A fitted model's guesses (not first-principles results).

[ML-r2SCAN+U+rVV10] Mo5 O12 in Pm3̄n, cubic: formation energy per atom = -1.88 eV per atom
[ML-DFT (r2SCAN)] Hf2 Lu1 Mg1 N1 O5 in P2₁, monoclinic: formation energy per atom = -3.27 eV per atom